| formula | symmetry | case | theory | remark | acceptor ionization energy (0/-) [eV] |
|---|---|---|---|---|---|
| Cd4OS3 | Pmn21 | C on S's site | ML-HSE06 hybrid DFT | further charges may be stable | 1.51 |
| YB3O6 | Ibam | Cl on O's site | ML-r2SCAN with HSE06 band edges | further charges may be stable | 4.95 |